1. amorphous Ti0.7Sc0.3O1.13N0.48 on GaN: ML-r2SCAN with hybrid band edges (remark: a learned potential made the glass; this method failed a lab check) CBO (insulator minus the semiconductor) 0.26 eV
2. a-Sc$_{0.7}$V$_{0.3}$O$_{1.8}$/Si heterojunction: ML-r2SCAN with hybrid band edges (remark: a learned potential made the glass; this method failed a lab check) CBO (insulator minus the semiconductor) 0.52 eV
3. a-SnO$_{2}$/monolayer WSe$_{2}$ heterojunction: ML-r2SCAN with hybrid band edges (remark: a learned potential made the glass; this method failed a lab check) CBO (insulator minus the semiconductor) -1.85 eV
4. a-Lu$_{2}$O$_{3}$/Ge heterojunction: ML-r2SCAN with hybrid band edges (remark: a learned potential made the glass; this method failed a lab check) CBO (insulator minus the semiconductor) 2.60 eV
5. a-Tm$_{2}$O$_{3}$/4H-SiC heterojunction: ML-r2SCAN with hybrid band edges (remark: a learned potential made the glass; this method failed a lab check; 4f levels left out) CBO (insulator minus the semiconductor) -0.08 eV
6. a-B$_{0.8}$Dy$_{0.2}$O$_{1.5}$/GaN heterojunction: ML-r2SCAN with hybrid band edges (remark: a learned potential made the glass; this method failed a lab check; 4f levels left out) CBO (insulator minus the semiconductor) 3.79 eV
7. a-Hf$_{0.9}$Ti$_{0.1}$O$_{2}$/Si heterojunction: ML-r2SCAN with hybrid band edges, after melting in r2SCAN (remark: this method failed a lab check) CBO (insulator minus the semiconductor) 1.15 eV
8. a-Hf$_{0.8}$Y$_{0.2}$O$_{1.16}$N$_{0.5}$/4H-SiC heterojunction: ML-r2SCAN with hybrid band edges (remark: a learned potential made the glass; this method failed a lab check) CBO (insulator minus the semiconductor) 0.12 eV
9. a-CaO/GaSb heterojunction: ML-r2SCAN with hybrid band edges (remark: a learned potential made the glass; this method failed a lab check) CBO (insulator minus the semiconductor) 1.60 eV
10. a-B$_{0.6}$Tm$_{0.4}$O$_{1.5}$/InAs heterojunction: ML-r2SCAN with hybrid band edges (remark: a learned potential made the glass; this method failed a lab check; 4f levels left out) CBO (insulator minus the semiconductor) 4.41 eV
11. a-Si$_{0.9}$Mg$_{0.1}$O$_{1.9}$/monolayer MoSe$_{2}$ heterojunction: ML-r2SCAN with hybrid band edges (remark: a learned potential made the glass; this method failed a lab check) CBO (insulator minus the semiconductor) 2.47 eV
12. a-Al$_{0.6}$Sc$_{0.4}$O$_{1.5}$/monolayer WSe$_{2}$ heterojunction: ML-r2SCAN with hybrid band edges (remark: a learned potential made the glass; this method failed a lab check) CBO (insulator minus the semiconductor) 1.77 eV
13. a-Ca$_{0.5}$Nb$_{0.5}$O$_{1.27}$N$_{0.32}$/4H-SiC heterojunction: ML-r2SCAN with hybrid band edges (remark: a learned potential made the glass; this method failed a lab check) CBO (insulator minus the semiconductor) -0.48 eV
14. amorphous Ca0.9Al0.1O1.05 on 4H-SiC: ML-r2SCAN with hybrid band edges (remark: a learned potential made the glass; this method failed a lab check) CBO (insulator minus the semiconductor) -0.38 eV
15. amorphous HoScO3 on InSb: ML-r2SCAN with hybrid band edges (remark: a learned potential made the glass; this method failed a lab check; 4f levels left out) CBO (insulator minus the semiconductor) 3.18 eV
16. a-Ge$_{0.5}$Sc$_{0.5}$O$_{1.27}$N$_{0.32}$/InSb heterojunction: ML-r2SCAN with hybrid band edges (remark: a learned potential made the glass; this method failed a lab check) CBO (insulator minus the semiconductor) 2.54 eV
17. a-Lu$_{0.6}$Al$_{0.4}$O$_{1.5}$/Ge heterojunction: ML-r2SCAN with hybrid band edges (remark: a learned potential made the glass; this method failed a lab check) CBO (insulator minus the semiconductor) 2.87 eV
18. amorphous Ho0.6Si0.4O1.7 on GaN: ML-r2SCAN with hybrid band edges (remark: a learned potential made the glass; this method failed a lab check; 4f levels left out) CBO (insulator minus the semiconductor) 2.53 eV
19. a-Nb$_{2}$Sm$_{2}$O$_{9}$/InGaAs$_{2}$ heterojunction: ML-r2SCAN with hybrid band edges (remark: a learned potential made the glass; this method failed a lab check; 4f levels left out) CBO (insulator minus the semiconductor) 2.06 eV
20. a-Ta$_{0.9}$Ga$_{0.1}$O$_{2.4}$/InGaAs$_{2}$ heterojunction: ML-r2SCAN with hybrid band edges, after melting in r2SCAN (remark: this method failed a lab check) CBO (insulator minus the semiconductor) 2.03 eV
21. amorphous Mg0.6Lu0.4O1.2 on 4H-SiC: ML-r2SCAN with hybrid band edges (remark: a learned potential made the glass; this method failed a lab check) CBO (insulator minus the semiconductor) -0.05 eV
22. a-Zr$_{0.6}$Al$_{0.4}$O$_{1.8}$/monolayer MoSe$_{2}$ heterojunction: ML-r2SCAN with hybrid band edges (remark: a learned potential made the glass; this method failed a lab check) CBO (insulator minus the semiconductor) 1.63 eV
23. amorphous La0.8Ba0.2O1.4 on GaN: ML-r2SCAN with hybrid band edges (remark: a learned potential made the glass; this method failed a lab check) CBO (insulator minus the semiconductor) 1.52 eV
24. a-Dy$_{0.9}$Sm$_{0.1}$O$_{1.5}$/monolayer WSe$_{2}$ heterojunction: ML-r2SCAN with hybrid band edges (remark: a learned potential made the glass; this method failed a lab check; 4f levels left out) CBO (insulator minus the semiconductor) 2.54 eV
25. amorphous Ta0.7Mg0.3O2.05 on 4H-SiC: ML-r2SCAN with hybrid band edges (remark: a learned potential made the glass; this method failed a lab check) CBO (insulator minus the semiconductor) 0.47 eV
26. a-Si$_{0.8}$La$_{0.2}$O$_{1.9}$/InGaP$_{2}$ heterojunction: ML-r2SCAN with hybrid band edges (remark: a learned potential made the glass; this method failed a lab check) CBO (insulator minus the semiconductor) 3.37 eV
27. amorphous Mg0.7Si0.3O1.3 on 4H-SiC: ML-r2SCAN with hybrid band edges (remark: a learned potential made the glass; this method failed a lab check) CBO (insulator minus the semiconductor) 1.07 eV
28. a-Sr$_{0.8}$Nb$_{0.2}$O$_{1.3}$/monolayer WSe$_{2}$ heterojunction: ML-r2SCAN with hybrid band edges (remark: a learned potential made the glass; this method failed a lab check) CBO (insulator minus the semiconductor) 2.70 eV
29. amorphous Hf0.9Sr0.1O1.9 on monolayer MoS2: ML-r2SCAN with hybrid band edges (remark: a learned potential made the glass; this method failed a lab check) CBO (insulator minus the semiconductor) 2.76 eV
30. a-BeTiO$_{3}$/Si heterojunction: ML-r2SCAN with hybrid band edges (remark: a learned potential made the glass; this method failed a lab check) CBO (insulator minus the semiconductor) 0.40 eV
31. amorphous B2Sr2O5 on Si: ML-r2SCAN with hybrid band edges (remark: a learned potential made the glass; this method failed a lab check) CBO (insulator minus the semiconductor) 1.79 eV
32. a-Sc$_{0.7}$N$_{0.3}$O$_{1.5}$/4H-SiC heterojunction: ML-r2SCAN with hybrid band edges (remark: a learned potential made the glass; this method failed a lab check) CBO (insulator minus the semiconductor) 0.33 eV